CsIn4Ag3F12 [Im-3] was studied in ML-r²SCAN, where its magnetization M equals 0.000 μ_B/atom.